Pd₇SbAs₂ [I4/mmm, No. 139] by ML-HSE → predicted VBM–CBM gap 0.00 eV
Y₃ScO₆ [Cmc2₁, No. 36], magnesium-for-scandium substitution by ML-r²SCAN with HSE06 band edges (remark: further charges may be stable) → (0/-1) charge transition level above the VBM 0.99 eV
Sr₂Ca₁₆MgZnPd₂ [P6̄m2, No. 187] by ML-r²SCAN → predicted VBM–CBM gap 0.00 eV
interface of Zn₀.₃₁₂₅Cd₀.₆₈₇₅S₀.₄₃₇₅Te₀.₅₆₂₅ with Cd₀.₄₃₇₅Mg₀.₅₆₂₅Se₀.₇₅Te₀.₂₅, coherently strained to (001)-oriented ZnTe by ML-HSE06+SOC (remark: this method failed a lab check) → valence band lineup (Zn₀.₃₁₂₅Cd₀.₆₈₇₅S₀.₄₃₇₅Te₀.₅₆₂₅ measured from Cd₀.₄₃₇₅Mg₀.₅₆₂₅Se₀.₇₅Te₀.₂₅) 0.46 eV